* orthorhombic CdNaKO2 (Amm2): ML-DFT (r2SCAN) formation energy per atom -1.32 eV per atom